K5Sc2Ru2O13 [Cmcm]
functional: ML-r2SCAN
modulus of elasticity in shear: 41.2 GPa

Zr8Ta2Ni7B7C3 [F-43m]
functional: ML-PBEsol
modulus of elasticity in shear: 132 GPa

Ba8HfGe7O24 [P-1, no. 2]
functional: ML-r2SCAN
modulus of elasticity in shear: 34.4 GPa

Ca7Ti18GaS36 [P-1, no. 2]
functional: ML-r2SCAN
modulus of elasticity in shear: 32.8 GPa

LiP6 [Cmcm, no. 63]
functional: ML-r2SCAN
modulus of elasticity in shear: 17.4 GPa

La2AlFe10O18 [P2_1, no. 4]
functional: ML-r²SCAN+U
modulus of elasticity in shear: 61 GPa

CoNi8 [I4/mmm]
functional: ML-r2SCAN
modulus of elasticity in shear: 109 GPa

Li2AgSn [Fm-3m, no. 225]
functional: ML-r2SCAN
modulus of elasticity in shear: 22.7 GPa

Nb3Fe6Sn2N [P63/mmc]
functional: ML-r2SCAN
modulus of elasticity in shear: 76 GPa

Pt6Cd2B [Fm-3m, no. 225]
functional: ML-r2SCAN
modulus of elasticity in shear: 48.9 GPa

CsPt2P4 [I4/mmm, no. 139]
functional: ML-r2SCAN
modulus of elasticity in shear: 41.2 GPa

MnRh3Sb4 [P2_1/c, no. 14]
functional: ML-r²SCAN+rVV10
modulus of elasticity in shear: 53 GPa

C2H3Cl3 (trichloroethane) [Pnma, no. 62]
functional: ML-r²SCAN+rVV10
modulus of elasticity in shear: 5.0 GPa

ZnNi3Au4 [I4/mmm, no. 139]
functional: ML-r2SCAN
modulus of elasticity in shear: 42.1 GPa

Ho5NiBi3 [P6_3/mcm, no. 193]
functional: ML-r2SCAN
modulus of elasticity in shear: 33.6 GPa

Mg3Rh4Ag2 [P-3m1, no. 164]
functional: ML-r2SCAN
modulus of elasticity in shear: 53 GPa

MoZn2Al5 [P3]
functional: ML-r2SCAN
modulus of elasticity in shear: 69 GPa

K2Li3GaO4 [Ibam]
functional: ML-r2SCAN
modulus of elasticity in shear: 34.9 GPa

Fr3InIr2S10 [P-1, no. 2]
functional: ML-r2SCAN
modulus of elasticity in shear: 8.4 GPa

Y5Hf2Ti14Sn3Ir [P6_3/mcm, no. 193]
functional: ML-r2SCAN
modulus of elasticity in shear: 50 GPa

Ga6NpO12 [R-3, no. 148]
functional: ML-r2SCAN
modulus of elasticity in shear: 77 GPa

CaNiFeAlO5 [P4/nmm, no. 129]
functional: ML-r²SCAN+U
modulus of elasticity in shear: 75 GPa

Mg2Ti3BiB3N2 [C2/m, no. 12]
functional: ML-r²SCAN+rVV10
modulus of elasticity in shear: 80 GPa

Cu6CoNbS8 [P-4m2]
functional: ML-r2SCAN
modulus of elasticity in shear: 24.9 GPa